Estimates for ideal, clean interfaces

crystal  theory  remark  work of separation [J/m²]
YbHg(100)/ScPd3(100) stack  estimated r2SCAN+rVV10  -  3.18
NbO(100)/Sc2O2S(0001) stack  estimated r2SCAN+rVV10  this method failed a lab check: work of separation  2.33
NbC(100)/hexagonal C(0001) stack  estimated r2SCAN+rVV10  -  0.58
Re(0001) deposited on Al-ended 211 MAX-type V2AlC(0001)  estimated r2SCAN+rVV10  this method has passed no lab check, and failed one on pairs that react  4.32
LuVO4(100)/cubic GaN(110) stack  estimated r2SCAN+rVV10  -  0.72
Pt(100)/ScGe2(010) stack  estimated r2SCAN+rVV10  -  4.78
Co2Si(100)/cubic C(110) stack  estimated r2SCAN+rVV10  this method failed a lab check: work of separation  4.79
YMg(100)/YSb(100) stack  estimated r2SCAN+rVV10  -  1.54
Ta2Te3(20-1)/Zr3GeO8(101) stack  estimated r2SCAN+rVV10  this method failed a lab check: work of separation  0.41
P63/mmc Ti(0001) on P6/mmm SrPd5(11-21)  estimated r2SCAN+rVV10  -  4.51
Lu(0001)/ZnSe2(110) stack  estimated r2SCAN+rVV10  this method failed a lab check: work of separation  3.65
Os(10-10)/NbRu(101) stack  estimated r2SCAN+rVV10  -  5.87